Properties predicted by machine learning (not simulated directly)

Within an ML model of a dielectric-dependent hybrid + spin-orbit coupling, the junction between La$_x$Bi$_{1-x}$ScO$_3$ (x = 0.5) and YInO$_3$, coherently strained to (001)-oriented CaHfO$_3$ (remark: this method failed a lab check) is found to have a valence-band edge of La$_{0.5}$Bi$_{0.5}$ScO$_3$ above that of YInO$_3$ of 0.64 eV. Within ML-r²SCAN+U, Ca$_2$CrNbO$_6$ (P2$_1$/c, #14) is found to have a compression modulus of 183 GPa. TiMn$_2$Nb$_2$Pd$_{18}$Au (Cm, #8) was studied in ML-r²SCAN, where its estimated electronic band gap equals 0.00 eV. BaMg$_2$PdO$_5$ (Immm, #71) was studied in ML-r²SCAN, where its E$_f$ equals -2.19 eV/atom. Within ML-r²SCAN+rVV10, Ge$_6$Te$_{44}$Se$_{50}$ glass (remark: a learned potential made the glass) is found to have a formation energy per atom (E$_{form}$) of 0.05 eV/atom. Within ML-r²SCAN, an isolated Co solute atom in Ag is found to have an E$_{sol}$ relative to the pure solute element of 1.19 eV. Within ML-r²SCAN+rVV10 with HSE06 band edges, an Ir(111) coating on KTaO$_3$(110) is found to have an n-type barrier height of 0.14 eV. Within ML-r²SCAN, SrIr$_2$Se$_5$ (Pmma, #51) is found to have an estimated electronic band gap of 0.38 eV. The (0001) surface of ZnS (P63/mmc) was studied in ML-r²SCAN+rVV10, where its ionization energy equals 6.04 eV. YFe$_2$Pt (R-3m, #166) was studied in ML-r²SCAN, where its modulus of rigidity equals 53 GPa. Within ML-HSE06, La on Ca's site in CaSi(BO3)2 (R-3) (remark: further charges may be stable) is found to have a (+1/0) CTL above the VBM of 6.77 eV. An oxygen atom occupying a fluorine lattice site (O$_\text{F}$) in Ag$_3$HfF$_7$ (Cm, #8) was studied in ML-HSE06 (remark: further charges may be stable), where its (0/−1) CTL above the VBM equals 1.52 eV.